# Approximate values from a learned model for real and hypothetical materials (not calculations)

ML-DFT (r2SCAN) run on crystalline Pt3Nb/amorphous Al2O3 gate stack, with 2 O/nm² at the interface (remark: a learned potential made the glass; this method failed a lab check) finished: effective work function = 5.17 eV
ML-DFT (r2SCAN) run on Pd2BaGe3 (Cmcm) finished: estimated band gap = 0.00 eV
ML-r2SCAN+rVV10 and PBEsol+U run on PaPt3Cs2S6 (Fmmm) finished: ion-clamped dielectric constant = 6.93
ML-DFT (r2SCAN) run on non-crystalline Co63Y26Hf11 (remark: a learned potential made the glass; the modulus is about 15% above a fully relaxed glass's) finished: Young's modulus of elasticity = 80 GPa
ML-DFT (r2SCAN) run on HgMgGePS2(001) (P21) finished: ionization potential = 5.75 eV
ML-DFT (r2SCAN) run on Zr5Pb3/AlGaSb2(001) stack finished: energy per unit interface area = -0.02 J/m2
ML-r2SCAN with HSE06 band edges run on HfSi on O-terminated diamond(001) (remark: this method failed a lab check) finished: Schottky barrier Φn = 3.14 eV
ML-r2SCAN+rVV10 run on Sr40In17Se43 glass (remark: a learned potential made the glass) finished: mass density = 4.76 g/cm^3
ML-hybrid DFT (HSE06) run on Ga3Gd3Sr2N2O8 (C2/c) finished: ion-clamped dielectric constant = 4.20
ML-r2SCAN+rVV10 run on amorphous Bi74Te26 oxide (remark: a learned potential made the glass) finished: per-atom formation energy = -1.26 eV per atom
ML-DFT (r2SCAN) run on ZrTi/amorphous HfO2 gate stack (remark: a learned potential made the glass; this method failed a lab check) finished: effective work function = 3.56 eV
ML-hybrid DFT (HSE06) run on dibismuth triselenide (Pnma), Cl atom occupying a Se lattice site (remark: further charges may be stable) finished: (+/0) thermodynamic transition level above the valence band edge = 1.51 eV
ML-hybrid DFT (HSE06) run on SnGeP2 (I-42d), Ge vacancy defect (remark: further charges may be stable) finished: (+/0) thermodynamic transition level above the valence band edge = 0.01 eV
ML-hybrid DFT (HSE06) run on TmMoO4F (Pm), O on F's site (remark: further charges may be stable; 4f levels left out) finished: (0/-) thermodynamic transition level above the valence band edge = 2.31 eV
ML-r2SCAN+rVV10 run on CdMg2Sb2(01-11) (P3m1) finished: surface energy γ = 0.53 J/m2
ML-r2SCAN+rVV10 with HSE06 band edges run on ZrSe2 monolayer/VN(100) (remark: this method failed a lab check) finished: Schottky barrier Φn = 0.24 eV
ML-r2SCAN+rVV10 run on Ba2Sr2P2O (I4/mmm) finished: CBM effective mass = 0.29 mₑ
ML-r2SCAN with HSE06's shift run on Ga7In7Te86 glass (remark: a learned potential made the glass; this method failed a lab check) finished: estimated E_Tauc = 0.60 eV
ML-DFT (r2SCAN) run on SmZrF7 (P21) finished: hole effective mass = 23.2 mₑ
ML-r2SCANh run on Nd2O4 (C2/m) finished: formation energy per atom = -3.14 eV per atom
ML-hybrid DFT (HSE06) run on Al4P6S18 (C2), Bi atom occupying a S lattice site (remark: further charges may be stable) finished: (0/-) thermodynamic transition level above the valence band edge = 1.89 eV
ML-r2SCAN+rVV10 run on 60Ta2O5–40ZnO glass (mol%) (remark: a learned potential made the glass) finished: Young's modulus of elasticity = 93 GPa
an ML model of a dielectric-dependent hybrid with spin–orbit coupling run on PbTiO3/BaSnO3 on PbZr0.25Sn0.75O3(001) (remark: this method failed a lab check) finished: CBM of the second layer relative to the first layer = -0.68 eV
ML-HSE06 with spin–orbit coupling run on In0.1875Ga0.8125As0.25Sb0.75/ZnSeTe (50% Te), pseudomorphic on GaSb(001) (remark: this method failed a lab check) finished: VBM of the first layer relative to the second layer = 0.79 eV
ML-RPBE run on Pd6Sr2As(010) (C2/m) finished: Cl adsorption energy (RPBE) = -1.73 eV
an ML model of a learned potential run on Si0.91Sr0.09O1.163N0.498 glass finished: mass density = 2.73 g/cm^3
ML-DFT (r2SCAN) run on Cu3Co8 (C2/m) finished: formation energy per atom = 0.07 eV per atom
ML-r2SCAN+rVV10 with HSE06 band edges run on Ga(001) [Cmce] on a MgAl2C2(10-11) [P-3m1] substrate (remark: this method failed a lab check) finished: Schottky barrier Φn = 1.71 eV
ML-r2SCAN with HSE06 band edges run on PtZnBa3O6 (R-3c), Co atom occupying a Zn lattice site, under the most favorable growth conditions for the defect (remark: further charges may be stable) finished: E_form (EF at midgap) = 0.05 eV
ML-r2SCAN+rVV10 run on Ti4AlInCu3Sb3 (P321) finished: formation energy per atom = -0.37 eV per atom
ML-DFT (r2SCAN) run on Au2Zr3B4(0001) (P-6m2) finished: surface energy γ = 1.04 J/m2
an ML model of a dielectric-dependent hybrid with spin–orbit coupling run on KTaO3/NaTa0.5Nb0.5O3, pseudomorphic on BaSn0.5Ti0.5O3(001) (remark: this method failed a lab check) finished: VBM of the first layer relative to the second layer = -0.11 eV